Machine-learning estimates, not calculations

Compound; Theory; Remark; Work of separation [J/m²]
oP10-CrB4 (101)/kesterite-type Cu2ZnSnS4 (001); estimated r2SCAN+rVV10; this method failed a lab check: work of separation; 1.63
hexagonal Pt2Ge (11-21)/inverse perovskite Ti3InN (111); estimated r2SCAN+rVV10; -; 4.17